Estimates from a network trained on simulations for materials that may not exist (not calculations):

With ML-r2SCAN, we obtain for ScIr deposited on CdTe (110) an areal energy density of the interface of 0.5 J/m^2. Calculations on Gd3Si5 on β-Ga2O3(-201) with ML-r2SCAN yield an areal energy density of the interface of -3.4 J/m^2. With ML-r2SCAN, we obtain for MgCu2 on c-BN(110) an areal energy density of the interface of 3.6 J/m^2. With ML-r2SCAN, we obtain for NbN deposited on ZnTe (110) an areal energy density of the interface of 0.6 J/m^2. With ML-r2SCAN, we obtain for PdSb deposited on 3C-SiC (110) an areal energy density of the interface of 2.0 J/m^2. Calculations on ZrNi deposited on Si (110) with ML-r2SCAN yield an areal energy density of the interface of -0.3 J/m^2. With ML-r2SCAN, we obtain for ZrCr2 deposited on ZnO (000-1) an areal energy density of the interface of -3.3 J/m^2. Calculations on BaGe6 deposited on c-BN (110) with ML-r2SCAN yield an areal energy density of the interface of 3.0 J/m^2. With ML-r2SCAN, we obtain for ZrN on GaN(10-10) an areal energy density of the interface of 0.8 J/m^2. With ML-r2SCAN, we obtain for Sc3RuC4 on c-BN(001) an areal energy density of the interface of 2.2 J/m^2. Calculations on TaPt3 on c-BN(110) with ML-r2SCAN yield an areal energy density of the interface of 4.0 J/m^2. With ML-r2SCAN, we obtain for ReO3 on SiGe(001) an areal energy density of the interface of -2.2 J/m^2. Calculations on Ti3Rh5 deposited on GaAs (100) with ML-r2SCAN yield an areal energy density of the interface of 0.9 J/m^2. With ML-r2SCAN, we obtain for Zr3Ga2 on AlGaAs2(110) an areal energy density of the interface of 0.2 J/m^2. With ML-r2SCAN, we obtain for Ca deposited on BP (001) an areal energy density of the interface of -1.3 J/m^2. With ML-r2SCAN, we obtain for HfRh3 deposited on 6H-SiC (0001) an areal energy density of the interface of 0.9 J/m^2.